{"formula": "amorphous Ge26Mg9Te65", "xc": "ML-r2SCAN+rVV10", "remark": "a learned potential made the glass", "energy of formation from the elements [eV per atom]": -0.1}
{"formula": "ZrAlSi glass (atomic ratio Zr:Al:Si = 49:31:20)", "xc": "ML-DFT (r2SCAN)", "remark": "a learned potential made the glass", "energy of formation from the elements [eV per atom]": -0.5}
{"formula": "amorphous Y25Zr51B24", "xc": "ML-DFT (r2SCAN)", "remark": "a learned potential made the glass", "energy of formation from the elements [eV per atom]": -0.1}
{"formula": "amorphous W44Se32Te24", "xc": "ML-r2SCAN+rVV10", "remark": "a learned potential made the glass", "energy of formation from the elements [eV per atom]": -0.1}
{"formula": "amorphous Fe68Si22W10 oxide", "xc": "ML-r2SCAN+rVV10", "remark": "a learned potential made the glass", "energy of formation from the elements [eV per atom]": -2.3}
{"formula": "amorphous Hf74Cu26 oxynitride with 35% N", "xc": "ML-r2SCAN+rVV10", "remark": "a learned potential made the glass", "energy of formation from the elements [eV per atom]": -2.6}
{"formula": "MoBP glass (atomic ratio Mo:B:P = 62:15:23)", "xc": "ML-DFT (r2SCAN)", "remark": "a learned potential made the glass", "energy of formation from the elements [eV per atom]": -0.2}
{"formula": "PbAsSbTe glass (atomic ratio Pb:As:Sb:Te = 38:15:7:40)", "xc": "ML-r2SCAN+rVV10", "remark": "a learned potential made the glass", "energy of formation from the elements [eV per atom]": -0.1}
{"formula": "Si–Bi–O–N glass (34.3 at.% Si, 2.2 at.% Bi, 47 at.% O and 16.5 at.% N)", "xc": "ML-r2SCAN+rVV10", "remark": "a learned potential made the glass", "energy of formation from the elements [eV per atom]": -2.3}
{"formula": "amorphous Ta38Al37Ti25 oxide", "xc": "ML-r2SCAN+rVV10", "remark": "a learned potential made the glass", "energy of formation from the elements [eV per atom]": -3.2}
{"formula": "amorphous Ge26Si7Se67", "xc": "ML-r2SCAN+rVV10", "remark": "a learned potential made the glass", "energy of formation from the elements [eV per atom]": -0.2}
{"formula": "amorphous Al70B15Ti9Si6 oxynitride with 40% N", "xc": "ML-r2SCAN+rVV10", "remark": "a learned potential made the glass", "energy of formation from the elements [eV per atom]": -2.3}
{"formula": "amorphous Ge39In35Ga26 oxide", "xc": "ML-r2SCAN+rVV10", "remark": "a learned potential made the glass", "energy of formation from the elements [eV per atom]": -1.8}
{"formula": "WMg glass (atomic ratio W:Mg = 76:24)", "xc": "ML-DFT (r2SCAN)", "remark": "a learned potential made the glass", "energy of formation from the elements [eV per atom]": 0.5}
{"formula": "PH glass (atomic ratio P:H = 66:34, 2.236 g/cc)", "xc": "ML-r2SCAN+rVV10", "remark": "a learned potential made the glass", "energy of formation from the elements [eV per atom]": 0.2}
{"formula": "amorphous Zn71Ge19Nb10 oxide", "xc": "ML-r2SCAN+rVV10", "remark": "a learned potential made the glass", "energy of formation from the elements [eV per atom]": -1.8}
{"formula": "amorphous Nb64Ge36 oxide", "xc": "ML-r2SCAN+rVV10", "remark": "a learned potential made the glass", "energy of formation from the elements [eV per atom]": -2.5}
{"formula": "amorphous B61Si26Mo13 oxynitride with 35% N", "xc": "ML-r2SCAN+rVV10", "remark": "a learned potential made the glass", "energy of formation from the elements [eV per atom]": -2.0}
{"formula": "amorphous Ta72Hf17Al11 oxide", "xc": "ML-r2SCAN+rVV10", "remark": "a learned potential made the glass", "energy of formation from the elements [eV per atom]": -3.1}
{"formula": "Zn31.5In9.4Mg3.3Ga2.8O53.1 glass", "xc": "ML-r2SCAN+rVV10", "remark": "a learned potential made the glass", "energy of formation from the elements [eV per atom]": -1.7}
{"formula": "CO glass (atomic ratio C:O = 66:34, 1.779 g/cc)", "xc": "ML-r2SCAN+rVV10", "remark": "a learned potential made the glass", "energy of formation from the elements [eV per atom]": -0.4}
{"formula": "Y16.6Ta9.7Al9.7O63.9 glass", "xc": "ML-r2SCAN+rVV10", "remark": "a learned potential made the glass", "energy of formation from the elements [eV per atom]": -3.5}
{"formula": "amorphous Fe53N28Zr19", "xc": "ML-DFT (r2SCAN)", "remark": "a learned potential made the glass", "energy of formation from the elements [eV per atom]": -0.4}
{"formula": "Si–Mg–O–N glass (24.2 at.% Si, 14.9 at.% Mg, 56 at.% O and 4.9 at.% N)", "xc": "ML-r2SCAN+rVV10", "remark": "a learned potential made the glass", "energy of formation from the elements [eV per atom]": -2.8}